Machine-learning estimates, not calculations

According to estimated r2SCAN+rVV10, the I4/mmm Na2HgO2 (001)/Fd-3m La2Sn2O7 (100) interface has a work of separation per unit area of 0.92 J/m^2.
According to estimated r2SCAN+rVV10, Pnma BaCl2(001) on R-3 ZnPtF6(01-12) has a work of separation per unit area of 0.41 J/m^2.
At the estimated r2SCAN+rVV10 level, P4/mmm CuAu(001) on Pbcn AlTaO4(010) (remark: this method failed a lab check: work of separation) shows a work of separation per unit area of 1.37 J/m^2.
According to estimated r2SCAN+rVV10, the I4/mmm Y2BiO2 (001)/Fm-3m Au (110) interface has a work of separation per unit area of 2.97 J/m^2.
According to estimated r2SCAN+rVV10, Im-3m W(111) on R-3m Sb2Te3(0001) (remark: this method failed a lab check: work of separation) has a work of separation per unit area of 2.37 J/m^2.
According to estimated r2SCAN+rVV10, W5Si3 (101) (W5Si3 structure) covered by CuAu (101) (remark: this method has passed no lab check, and failed one on pairs that react) has an interface separation energy of 3.16 J/m^2.
At the estimated r2SCAN+rVV10 level, TiAl(101) on Ta2Si(101) (CuAl2 structure) (remark: this method has passed no lab check, and failed one on pairs that react) shows an interface separation energy of 3.71 J/m^2.
At the estimated r2SCAN+rVV10 level, the Im-3m Mo (100)/Pm-3m MgPd (100) interface shows a work of separation per unit area of 4.59 J/m^2.
At the estimated r2SCAN+rVV10 level, the P6_3/mmc Ti3Al (0001)/Pm-3m PrB6 (111) interface shows a work of separation per unit area of 3.89 J/m^2.
At the estimated r2SCAN+rVV10 level, the P3_121 IrGe4 (10-10)/I4/mcm CoSn2 (100) interface shows a work of separation per unit area of 1.6 J/m^2.
At the estimated r2SCAN+rVV10 level, I4/m Zr5Te4(110) on Pnma Ba3GeO(010) (remark: this method failed a lab check: work of separation) shows a work of separation per unit area of 1.12 J/m^2.
At the estimated r2SCAN+rVV10 level, the P6_3/mmc V2AlC (0001)/Fm-3m Cs2PtCl6 (100) interface (remark: this method failed a lab check: work of separation) shows a work of separation per unit area of 0.66 J/m^2.